{"compound": "a-PbO–SiO2 (95 mol% PbO, 5 mol% SiO2)", "method": "ML-r²SCAN with HSE06's shift", "remark": "a learned potential made the glass; this method failed a lab check", "predicted optical band gap (Tauc) [eV]": 2.70}
{"compound": "hexagonal BN(0001) on SrTiO3(110)", "method": "ML-r²SCAN+rVV10 with HSE06 band edges", "hole barrier from BN into SrTiO3 [eV]": 0.79}
{"compound": "amorphous SiO2/HfO2 with a mixed-oxide dipole layer (75% Ce, 25% U)", "method": "ML-r2SCAN", "remark": "a learned potential made the glass; this method failed a lab check; the HfO2 is largely crystalline", "threshold voltage shift [V]": -0.432}
{"compound": "ZnGa2O4(110) on AlP(110)", "method": "ML-r²SCAN+rVV10 with HSE06 band edges", "hole barrier from ZnGa2O4 into AlP [eV]": -2.48}